Estimates only: a machine-learned model predicted what each named method would give, and no value below is a calculation or measurement. Some random noise has been added.

For a system consisting of the ErSi/Si(110) interface with one H atom in an interstitial position (remark: an idealized interface), the ML-r2SCAN meta-GGA segregation energy (dopant energy at the best interface site minus that inside the semiconductor) is -1.7 eV.
In ML-r2SCAN+rVV10, the relaxed work of separation (cost per unit area of detaching the film, with the impurity on the more favourable face) associated with the Li(110)/HfC(110) interface after the addition of a sheet density of 9.3e14 Zr atoms per cm² (remark: this method has passed no lab check, and failed one on pairs that react) is 1.9 J m⁻².
The ML-r2SCAN+rVV10 work of separation for an interface holding an amount of H equivalent to 1/2 ML between Ni(001) and MgTiO3(10-14) (remark: this method failed a lab check: a work of adhesion's change between two substrates) is about 1.2 J m⁻².
The ML-HSE06 hybrid DFT functional places the binding energy (energy cost of separating the pair) for neutral defects for a B substitutional on Si complexed with a Li substitutional on Si in zinc-blende SiGe (ordered arrangement of the alloy atoms) at 0.4 eV.
For reference, the ML-r2SCAN meta-GGA relaxed film-substrate work of separation for KCl(001) coated with Ir(111), with H at a coverage of 1/3 ML at the boundary (remark: not checked against measurements) is about 0.1 J m⁻².
Based on ML-HSE06 hybrid DFT, the pair binding energy for neutral pair from neutral constituents (positive if bound) for In on Al's site next to S on O's site in α-Al2O3 (R-3c) is estimated at 0.65 eV.
Going by ML-r2SCAN+rVV10, the impurity-modified work of separation for the interface between Na(110) and rock salt-structured TaN(001) containing 1.4e15 atoms/cm² of B (remark: this method has passed no lab check, and failed one on pairs that react) should be 1.8 J m⁻².
For the amorphous SiO1.22N0.52/SiGe(001) heterointerface hosting a substitutional Sn atom (remark: an idealized interface; a learned potential made the glass), we find the ML-r2SCAN meta-GGA best-site segregation energy (interface minus semiconductor interior) to be about -0.6 eV.
When the Bi(0001)/Al-terminated V2AlC(0001) stack with N at a dose of 2.6e14 cm^-2 between the layers (remark: not checked against measurements) is treated with ML-r2SCAN meta-GGA, the work of separation (relaxed, with the impurity staying on whichever surface gives the lower energy) is 0.3 J m⁻².
If you need the neutral-pair binding energy (positive when the pair is more stable than its separate neutral parts) for single-layer MoS2 with the Ga-on-Mo substitution sitting right next to Se on the S sublattice, ML-HSE06 hybrid DFT gives 0.2 eV.
The predicted bulk-to-interface transfer energy (dopant energy at the best interface site minus that in the semiconductor) for interstitial Cl at the Ti3Au/Si(001) interface (remark: an idealized interface), using ML-r2SCAN meta-GGA, is -3.7 eV.
